Estimates for ideal, clean interfaces

Compound	Theory	Remark	Work of separation [J/m²]
orthorhombic ZnAs (010) on a trigonal BaMg2Sb2 (10-11) substrate	ML-estimated r2SCAN+rVV10	-	0.83
antiferroelectric PbZrO3 (001) on a tetragonal AlInAs2 (001) [zincblende (100)] substrate	ML-estimated r2SCAN+rVV10	-	1.14
cubic TaN (100) on a hexagonal CaP (10-10) substrate	ML-estimated r2SCAN+rVV10	this method failed a lab check: work of separation	1.56
rhombohedral Ti8C5 (01-12) on a tetragonal SrTiN2 (001) substrate	ML-estimated r2SCAN+rVV10	this method failed a lab check: work of separation	0.9
tetragonal Y2BiO2 (103) on a rhombohedral InGaZnO4 (11-20) substrate	ML-estimated r2SCAN+rVV10	this method failed a lab check: work of separation	1.64
orthorhombic perovskite SrRuO3 (010) on a cubic CoAl2O4 (100) substrate	ML-estimated r2SCAN+rVV10	this method failed a lab check: work of separation	2.41
B2 SmRh (110) on a tetragonal BaO2 (001) substrate	ML-estimated r2SCAN+rVV10	this method failed a lab check: work of separation	3.24
tetragonal Rb2CaH4 (001) on an antifluorite Na2Te (111) substrate	ML-estimated r2SCAN+rVV10	-	0.32
I4/m Ti4O5(001) on Pm-3m AuZn(110)	ML-estimated r2SCAN+rVV10	-	2.11
anti-ThCr2Si2-type Gd2BiO2 (101) on a scheelite-type CaWO4 (001) substrate	ML-estimated r2SCAN+rVV10	this method failed a lab check: work of separation	1.01
Pm-3m FeCo(110) on P63/mmc Os(10-10)	ML-estimated r2SCAN+rVV10	-	5
rhombohedral NdAlO3 (10-11) on a cubic BN (111)A substrate	ML-estimated r2SCAN+rVV10	-	2.6
cubic PbTiO3 (110) on a cubic Si (100) substrate	ML-estimated r2SCAN+rVV10	-	2.09
hexagonal Ba4Ta2O9 (0001) on a rhombohedral NiBr2 (0001) substrate	ML-estimated r2SCAN+rVV10	-	0.31
C2/m Al2O3(100) on Fddd RuGa2(111)	ML-estimated r2SCAN+rVV10	-	0.48
tetragonal PaAs2 (001) on a monoclinic Sr2Ru3O10 (10-1) substrate	ML-estimated r2SCAN+rVV10	-	3.52
full-Heusler Co2FeAl (100) on a cubic Fe (110) substrate	ML-estimated r2SCAN+rVV10	-	4.55
ilmenite-type CaSnO3 (01-12) on a cubic ZnAl2O4 (100) substrate	ML-estimated r2SCAN+rVV10	-	2.69
tetragonal Pd4Se (100) on a tetragonal ZnGeP2 (100) substrate	ML-estimated r2SCAN+rVV10	this method failed a lab check: work of separation	3.11
cubic KCl (100) on a cubic CoO (100) substrate	ML-estimated r2SCAN+rVV10	-	0.5
hexagonal Zr5Si3 (10-10) on a tetragonal AlInP2 (100) [zincblende (110)] substrate	ML-estimated r2SCAN+rVV10	this method failed a lab check: work of separation	2.57
I-42m Cu2CdSnTe4(101) on C2/m AlNbO4(20-1)	ML-estimated r2SCAN+rVV10	-	0.39
bcc Cs (100) on an orthorhombic ZrSi (010) substrate	ML-estimated r2SCAN+rVV10	-	0.77
tetragonal BAsO4 (100) on a hexagonal CdSe (10-10) substrate	ML-estimated r2SCAN+rVV10	-	0.49